Approximate values from a learned model for known or invented materials (not simulated directly).

ML-r²SCAN+rVV10 predicts that Zr$_{18.7}$Al$_{10.3}$Sr$_{9.1}$O$_{61.9}$ glass (remark: a learned potential made the glass) has a mass density ρ$_{m}$ of 4.6 g/cc.
ML-r²SCAN+rVV10 gives germanium-arsenic-selenium glass (16 at.% Ge, 13 at.% As and 71 at.% Se) (remark: a learned potential made the glass) a mass density ρ$_{m}$ of 4.2 g/cc.
ML-r²SCAN+rVV10 predicts that Zr$_{19.1}$La$_{5.7}$Nb$_{4.7}$Hf$_{4}$O$_{66.5}$ glass (remark: a learned potential made the glass) has a mass density ρ$_{m}$ of 6.0 g/cc.
ML-r²SCAN+rVV10 gives Y$_{20.4}$Al$_{19.6}$O$_{60}$ glass (remark: a learned potential made the glass) a mass density ρ$_{m}$ of 4.3 g/cc.